Machine-learning estimates, not calculations

| Compound | Space group | Case | Method | Result |
|---|---|---|---|---|
| SiO2 | - | P on the O site paired with a O vacancy, q = -1, α-quartz | surrogate HSE06 | migration barrier 5.08 eV |
| rock-salt TiN | - | substitutional Lu on the Ti sublattice diffusing with a Ti vacancy | ML-r2SCAN | migration barrier 4.28 eV |
| CaF2 | - | Sb_Ca + V_Ca complex in charge state -1, fluorite-type | ML-predicted r2SCAN | hopping barrier for long-range diffusion 2.1 eV |
| TaN | - | Na on Ta moving with a neighbouring V_Ta, WC-type | ML-estimated r2SCAN | diffusion barrier 3.5 eV |
| zinc-blende GaP | - | diffusing Ca interstitials in charge state +2 | ML-r2SCAN | long-range migration barrier 1.4 eV |
| Sc2O3 | Ia-3 | B migration by the vacancy mechanism, bixbyite, on Sc's site, paired with a vacancy of Sc, charge -3 | ML-estimated r2SCAN | diffusion barrier 2.04 eV |
| TiO2 | I41/amd | iron migration by the vacancy mechanism, anatase, on Ti's site, paired with a vacancy of Ti, charge 0 | ML-predicted HSE06 | migration barrier 2.33 eV |
| HfO2 | Pca21 | I migration by the vacancy mechanism, polar orthorhombic, on O's site, paired with a vacancy of O, charge +1 | ML-predicted r2SCAN | activation energy for migration 2.97 eV |
| hafnon, HfSiO4 | - | diffusing N interstitials with charge -1 | ML-r2SCAN | migration enthalpy 1.21 eV |
| Pt | Fm-3m | Sn_Pt bound to a nearest-neighbour Pt vacancy, fcc | estimated r2SCAN | rate-limiting migration barrier 1.51 eV |
| 3C-SiC | - | interstitial Fe in the +3 charge state | estimated r2SCAN | migration energy 2.95 eV |
| LiTaO3 | R3c | interstitially diffusing Au in the +1 charge state, rhombohedral | ML-predicted r2SCAN | long-range migration barrier 0.88 eV |
| Al2O3 | - | -1 state of N_int, corundum | ML-estimated HSE06 | activation energy for migration 1.92 eV |
| wurtzite GaN | - | interstitial Zr carrying total charge +4 | ML-HSE06 | migration energy 1.7 eV |
| BeO | P63mc | Br_i carrying total charge -1, wurtzite | ML-estimated HSE06 | migration enthalpy 1.78 eV |
| Cu2O | Pn-3m | diffusing In interstitials with charge +1, cuprite | ML-predicted r2SCAN | migration barrier 0.6 eV |